Estimates from a network trained on simulations for known or invented materials (not first-principles results):

We ran ML-r2SCAN on a Pt3Si gate on amorphous hafnium silicate, with 4.5 O/nm² at the interface (remark: a learned potential made the glass) and found that its unrelaxed work of separation is 1.8 J/m².
When AuNiMn4Se8 [F-43m] is calculated with ML-r2SCAN, the shear modulus is 19 GPa.